Neural-network predictions for materials that may not exist (not first-principles results):

[ML-DFT (r2SCAN)] orthorhombic Na4La3InO8 [No. 41]: mean electron effective mass = 0.53 m_e